ordered Mg$_{0.8}$Zn$_{0.2}$S (R3m), (11$\bar{2}$0) surface plane, from the bulk band edges / ML-HSE06 hybrid DFT / ionization energy 6.88 eV
GdRuO$_{4}$ (P2$_{1}$/c), (011) surface plane, from the bulk band edges / ML-r2SCAN meta-GGA / ionization energy 6.24 eV